We used a machine-learned model to estimate what the named method would give for every value below; these are not calculations or measurements. Some random noise has been added.

For the pairing energy (isolated neutral defects minus neutral pair, positive if bound) for tetragonal SrTiO3 containing N on the O sublattice and Zr at an interstitial site as nearest neighbours, the ML-estimated HSE06 value is 3.0 eV.
[ML-estimated HSE06] The binding energy (neutral pair relative to its separate neutral parts, positive if bound) for substitutional Cr on the Cd site and Ti occupying one Cd site in adjacent positions in the CdTe lattice is about 1.0 eV.
The entry for one Mn atom in place of a host Si atom with one Re atom in place of a host Si atom as its nearest neighbour in SiGe (F-43m) records the ML-estimated HSE06 complex binding energy (sum of the two neutral formation energies minus that of the neutral pair) as about 0.53 eV.
Property: segregation energy; system: substitutional Sn on the Ge site at an interface site in the Zr5Ge3 (Mn5Si3 type)/Ge(111) stack (remark: an idealized interface); ML-estimated r2SCAN value: -0.11 eV.
Note on a vacancy with one Se and three Te on neighbouring lattice sites in silicon: total binding energy (neutral cluster relative to all its separate neutral parts, positive if bound) with ML-estimated HSE06 is about 10.8 eV.
In this work, the energy of segregation (dopant at the optimal interface site minus dopant in the semiconductor) for C substituting for Ge at the plane of contact between ZrSi2 (C49) and Ge(111) (remark: an idealized interface) at the ML-estimated r2SCAN level is about -1.2 eV.
Next is In(101) in contact with ZrC(110) (rock salt structure) across an interface containing 7.5e14 C atoms per square centimetre (remark: not checked against measurements), where ML-estimated r2SCAN puts the relaxed work of separation at about 0.2 J/m².
When the BaGe6/Si(001) interface with an interstitial F atom (remark: an idealized interface) is treated with ML-estimated r2SCAN, the segregation energy (dopant energy at the best interface site minus that inside the semiconductor) is about -2.5 eV.
